Calculated results with some random noise added

zinc-blende InP (space group F-43m), Si on In's site next to Sn on In's site by approximate DFT-HSE06 => binding energy (positive if they attract) (Fermi level at mid-gap) -0.28 eV
alpha-quartz SiO2 (space group P3221), P on Si's site next to S on O's site by approximate DFT-HSE06 => binding energy (positive if they attract) (P_Si(-1) + S_O(0) → P_Si–S_O(-1)) 1.3 eV
β-Si3N4, Al_{Si}-B_{Si} by approximate DFT-HSE06 => binding energy (positive if they attract) (between neutral defects) 1.38 eV
Si, Sn_{Si}-N_{i} by approximate DFT-HSE06 => binding energy (positive if they attract) (Sn_Si(0) + N_i(-1) → Sn_Si–N_i(-1)) 0.01 eV
alpha-Al2O3 (space group R-3c, rhombohedral), C_{O}-Zr_{Al} by approximate DFT-HSE06 (remark: C_O–Zr_Al(-3) has rearranged away from the named sites; the host may rearrange around C_O–Zr_Al(-3)) => binding energy (positive if they attract) (C_O(-2) + Zr_Al(-1) → C_O–Zr_Al(-3)) 0.33 eV
cubic Y2O3 (space group Ia-3), Hf on Y's site next to a vacancy of O by approximate DFT-HSE06 => binding energy (positive if they attract) (Fermi level at the conduction band's bottom) 0.37 eV
bixbyite In2O3, Ge_{In}-Mo_{In} by approximate DFT-HSE06 => binding energy (positive if they attract) (Ge_In(+1) + Mo_In(+3) → Ge_In–Mo_In(+4)) -0.98 eV
4H-SiC (space group P63mc), Cl on C's site next to P on Si's site by approximate DFT-HSE06 => binding energy (positive if they attract) (Cl_C(+1) + P_Si(+1) → Cl_C–P_Si(+2)) 1.01 eV